Machine-learning estimates, not calculations

Compound  Functional  Remark  Work of separation [J/m²]
P63/mmc VP(10-10) on P6/mmm ScB2(10-11)  ML-r2SCAN+rVV10  -  2.6
hexagonal Cr2AlC(0001) on a cubic Ni3Ge(100) substrate  ML-r2SCAN+rVV10  -  5.85
cubic Co2MnSi(111) on a hexagonal WN(10-10) substrate  ML-r2SCAN+rVV10  -  3.21
cubic FeNi3(110) on a tetragonal Ti3Ge(110) substrate  ML-r2SCAN+rVV10  -  4.35
Pd(111) in contact with FeB-structured TiB(101)  ML-r2SCAN+rVV10  this method has passed no lab check, and failed one on pairs that react  4.09
C2/m CoGe(001) on P4/mmm Ba2Nb5O9(001)  ML-r2SCAN+rVV10  -  2.01
hexagonal LaGa2(0001) on a cubic GaP(111)B substrate  ML-r2SCAN+rVV10  this method failed a lab check: work of separation  2.46
cubic Laves phase HfMo2(110) on a rhombohedral NaTmS2(10-14) substrate  ML-r2SCAN+rVV10  this method failed a lab check: work of separation  1.97
monoclinic ScTaO4(010) on a trigonal GeO2(01-11) substrate  ML-r2SCAN+rVV10  -  1.19
rock-salt MgO(100) on a β-BaB2O4(11-20) substrate  ML-r2SCAN+rVV10  -  0.8
trigonal MgBe2N2(10-11) on an orthorhombic LiC(011) substrate  ML-r2SCAN+rVV10  -  0.67
orthorhombic V3B4(001) on a cubic ZrIr3(110) substrate  ML-r2SCAN+rVV10  -  5.32